| compound | method | remark | work of separation [J m-2] |
|---|---|---|---|
| rhombohedral MgTiO3(0001) on hexagonal Ti(10-11) | ML-r2SCAN+rVV10 | this method failed a lab check | 2.86 |
| tetragonal TaTe4(100) on trirutile Bi2MgO6(100) | ML-r2SCAN+rVV10 | this method failed a lab check | 1.31 |
| Fm-3m BaSe(100) on P-3m1 SrZn2As2(0001) | ML-r2SCAN+rVV10 | this method failed a lab check | 0.63 |
| pyrite-type PdAs2(100) on cubic BaSnO3(110), coincidence cell 2 | ML-r2SCAN+rVV10 | this method failed a lab check | 1.18 |
| Pcca BiGaO3(001) on Fm-3m InTe(111) | ML-r2SCAN+rVV10 | this method failed a lab check | 0.67 |
| Fd-3m ZnGa2O4(111) on P63/mmc MoS2(0001) | ML-r2SCAN+rVV10 | this method failed a lab check | 0.82 |
| P4/mbm Hf3Si2(100) on I4/mcm Co2B(101) | ML-r2SCAN+rVV10 | this method failed a lab check | 4.76 |
| bcc Li(100) on L12 ThRh3(111) | ML-r2SCAN+rVV10 | this method failed a lab check | 2.10 |
| cubic AgBr(111) on tetragonal MnGa(101), coincidence cell 2 | ML-r2SCAN+rVV10 | this method failed a lab check | 1.20 |
| β-Mn-type Mo3Al2C(100) on InSe(0001) (P-6m2) | ML-r2SCAN+rVV10 | this method failed a lab check | 1.15 |
| bcc Na(110) on cubic YPd3(111) | ML-r2SCAN+rVV10 | this method failed a lab check | 1.39 |
| rhombohedral CdCN2(11-20) on monoclinic TiS3(10-1) | ML-r2SCAN+rVV10 | this method failed a lab check | 0.44 |
| cubic ScAl3(110) on tetragonal TaO2(100) | ML-r2SCAN+rVV10 | this method failed a lab check | 1.75 |
| hexagonal Al5C3N(0001) on cubic HfN(100) | ML-r2SCAN+rVV10 | this method failed a lab check | 1.73 |
| cubic Dy2O3(110) on bcc W(110) | ML-r2SCAN+rVV10 | this method failed a lab check | 1.91 |
| Fm-3m Co2FeGa(111) on Pca21 ZrO2(100) | ML-r2SCAN+rVV10 | this method failed a lab check | 1.88 |
| hexagonal WN(10-12) on cubic SrO(100) | ML-r2SCAN+rVV10 | this method failed a lab check | 1.73 |
| cubic YB6(111) on pyroxene-type BiGaO3(001) | ML-r2SCAN+rVV10 | this method failed a lab check | 1.19 |
| rock-salt LiI(100) on orthorhombic MgSiN2(010) | ML-r2SCAN+rVV10 | this method failed a lab check | 0.81 |
| monoclinic Bi2Se3O10(11-1) on orthorhombic Sb2S3(100) | ML-r2SCAN+rVV10 | this method failed a lab check | 0.27 |
| pyrite-type PdAs2(110) on cubic PdCu3(100) | ML-r2SCAN+rVV10 | this method failed a lab check | 2.56 |
| hexagonal BeO(10-10) on orthorhombic Sr2Nb2O7(010), coincidence cell 2 | ML-r2SCAN+rVV10 | this method failed a lab check | 0.91 |
| hexagonal NbN(10-10) on hexagonal MoTe2(0001) | ML-r2SCAN+rVV10 | this method failed a lab check | 0.45 |
| P63/mmc AuSn(10-11) on Pnma SrNbO3(010) | ML-r2SCAN+rVV10 | this method failed a lab check | 1.60 |